crystal  symmetry  case  functional  remark  result
Na2BeGeS4  I-4  Na migration by the vacancy mechanism, charge: 1, path: the easiest  ML-HSE06 on a learned potential's paths  -  migration barrier Em 0.35 eV
K(110)/In₂O₃(0001) (corundum type)  -  -  ML-r²SCAN+rVV10  this method failed a lab check  W_sep 1.38 J/m^2
GaAlAsP  R3m  As vacancy, in the growth that favours it most  ML-r²SCAN+rVV10 with HSE06 band edges  further charges may be stable  energy of defect formation with the Fermi level at the gap centre 3.02 eV
Y7Sc4VN12  P3m1  (01-12) surface, from the bulk band edges  ML-r²SCAN  -  IP 2.73 eV
non-crystalline Ge₁₇Sb₁₈Te₅₁S₁₄  -  -  ML-r²SCAN+D3  a learned potential made the glass  estimated band gap excluding tail states 1.10 eV
film of monoclinic Sr₂B₂O₅(001) on orthorhombic Pd₃S(001)  -  -  ML-r²SCAN+rVV10  this method failed a lab check  W_sep 1.14 J/m^2
LiMnBi  P4/nmm  -  ML-r²SCAN+rVV10  -  effective hole mass 0.39 m₀
FeRuGe  P6̄2m  (112̄1) surface  ML-r²SCAN  -  surface energy σ 1.58 J/m^2